Machine-learning estimates (not calculations):

We ran ML-r2SCAN on PdCu on SiGe(110) and found that its interface energy is -0.9 J/m².
We ran ML-r2SCAN on the interface between scandium diboride and SiGe(100) and found that its interface energy is 1.3 J/m².
When Nb3Rh on GaAs(001) is calculated with ML-r2SCAN, the interface energy is 0.6 J/m².
We ran ML-r2SCAN on CoAl on Si(111), with segregated Ge and found that its interface energy is 0.7 J/m².
We ran ML-r2SCAN on the interface between VZn3 and zinc oxide (0001) and found that its interface energy is 0.9 J/m².
We ran ML-r2SCAN on the interface between Hf2Ga3 and aluminum nitride (10-10) and found that its interface energy is 2.1 J/m².
When the interface between RuGa and F-terminated diamond(100) is calculated with ML-r2SCAN, the interface energy is -2.8 J/m².
When the interface between Sc5Sn3 and N-terminated diamond(111) is calculated with ML-r2SCAN, the interface energy is 3.5 J/m².
We ran ML-r2SCAN on the interface between Ni5Ga3 and aluminum phosphide (110) and found that its interface energy is 1.0 J/m².
When the interface between ScNi2Ga and AlGaSb2(110) is calculated with ML-r2SCAN, the interface energy is 0.3 J/m².
When the interface between YPb2 and silicon(100) is calculated with ML-r2SCAN, the interface energy is 0.5 J/m².
When the interface between WNi4 and AlGaN2(0001) is calculated with ML-r2SCAN, the interface energy is 2.1 J/m².